Provenance: each value below was estimated by a machine-learned model emulating the named method, and none was calculated or measured. Some random noise has been added.

When the Al interstitial as a nearest neighbour of Li on a host lattice site in silicon is treated with ML-HSE06, the defect binding energy (pair and separate parts all uncharged, positive means bound) is 4.5 eV.
The neutral-state binding energy that ML-HSE06 assigns to SiGe containing a single Mn interstitial and the Au_Si substitutional defect as nearest neighbours is 1.4 eV.
The ML-HSE06 number for the capture energy (drop in energy on adding one neutral interstitial to the neutral cluster) of a single AlV defect in Si after capturing Mo at an interstitial site is about 2.2 eV.
System: the Au_i defect bound to a vacancy with four Sb on neighbouring lattice sites in Si; functional: ML-HSE06; interstitial detachment energy (cost of moving the added interstitial far from the cluster, all species neutral): 2.4 eV.
ML-HSE06 puts the interstitial trapping energy for the complex formed when the Na interstitial joins a vacancy whose nearest neighbours include four Al in germanium (remark: all defects neutral) at 1.2 eV.
In this work, the neutral-interstitial binding energy for a dopant-vacancy complex of composition C4V in germanium with interstitial H attached at the ML-HSE06 level is 3.11 eV.
The ML-HSE06 binding energy (separated minus paired, all defects neutral) for Ru on a host lattice site in the first coordination shell of an interstitial Au atom in Ge (Fd-3m) is about 1.6 eV.
Within ML-HSE06, the defect-defect binding energy for germanium containing an extra H atom between lattice sites and the Ni_i defect as nearest neighbours (remark: all defects neutral) comes to 2.07 eV.
ML-HSE06 predicts the interstitial binding energy (relative to the existing neutral cluster and a distant neutral interstitial, positive if bound) for the Cu_i defect added to the dopant-decorated vacancy Se3V in Si to be about 2.4 eV.
The value we adopt for the ML-HSE06 neutral-pair binding energy of Na on the Si sublattice and H occupying one Ge site on neighbouring sites in SiGe, ordered as zinc blende (the real alloy is random) is 2.84 eV.
The value we adopt for the ML-HSE06 binding energy (cost of moving the two defects far apart, all species neutral) of the Al interstitial directly beside Na substituting for Si in SiGe, ordered as zinc blende (the real alloy is random) is 4.9 eV.
In this work, the defect-pair binding energy for a single Ta atom replacing Ge and the Co_Ge substitutional defect side by side in SiGe, ordered as zinc blende (the real alloy is random) (remark: all defects neutral) at the ML-HSE06 level is 1.75 eV.
At the ML-HSE06 level, the binding energy (energy released when two neutral defects form a neutral pair) for N occupying one Si site directly beside Ca occupying one Si site in silicon is about 3.1 eV.
What does ML-HSE06 give for the neutral-state binding energy of Cr substituting for Si directly beside interstitial Ni in SiGe (F-43m)? about 1.4 eV.
Turning to the nearest-neighbour configuration of Ag on the Ge sublattice and substitutional Mn on the Si site in SiGe (F-43m) (remark: all defects neutral), the ML-HSE06 defect-pair binding energy amounts to 0.4 eV.
The ML-HSE06 data give the binding energy (separated minus paired, all defects neutral) for substitutional Cr on the Ge site as a nearest neighbour of W on a host lattice site in germanium as 1.0 eV.
Based on ML-HSE06, the trap binding energy (last interstitial only, all species neutral, positive if trapped) for one Ni atom in an interstitial position added to a vacancy whose nearest neighbours include two Be in Ge (Fd-3m) is estimated at 2.6 eV.
The predicted defect-pair binding energy (all species neutral, positive for attraction) for an extra Cu atom between lattice sites paired with the S interstitial at nearest-neighbour distance in silicon, using ML-HSE06, is 0.8 eV.
